Estimates, from a fitted model

For each compound: ML-estimated forbidden gap [eV]; ML-estimated atomic volume Ω [Å³ per atom]; ML-estimated bulk modulus [GPa]; ML-estimated hardness [GPa]
Hf0.5Ge0.5Se2, 1.3, 23.9, 40.4, 2.66
KRb(FSe4)2, 2.1, 27.4, 16.6, 0.97
Ba3Zr3(Cu3O7)2, 2.0, 13.06, 99, 6.2
Na4Zn(BiSe3)2, 1.3, 25.6, 32.1, 1.16
Si0.92Ge0.08O2, 7.9, 12.79, 44.7, 10.8
Ga0.3Al0.7SeO5H (C2/c, monoclinic), 5.3, 10.91, 59, 5.4
EuBS3, 1.7, 19.89, 50.0, 3.04
Cd2FN0.98O0.02, 2.5, 14.56, 105, 3.65
Na6CdSe4, 2.5, 26.0, 27.6, 0.95
Zn0.58Cd0.42S (F-43m, cubic), 3.0, 21.8, 69, 1.61
Li3VSe4, 1.8, 25.7, 14.2, 1.35
Sr4InAgSe3.6Te2.4, 1.8, 29.7, 41.5, 2.06
AlAg3S3, 2.1, 20.5, 47.1, 1.25
KTiAg3Se4, 1.6, 27.0, 26.9, 1.38
FeSb(SeO3)3, 2.7, 14.07, 43.7, 4.03
AgScSe2, 1.3, 22.1, 61, 1.44